Learned estimates of DFT results for known or invented materials (not first-principles results).

formula, theory, remark, result
CsCl-type PrCd (111)/cubic GaP (111)B junction, ML-r²SCAN+rVV10, this method failed a lab check, work of separation 2.6 J/m²
"gallium-silicon-arsenic-antimony glass (45 at.% Ga, 18 at.% Si, 18 at.% As and 19 at.% Sb)", ML-r²SCAN+D3, a learned potential made the glass, formation energy -0.3 eV/atom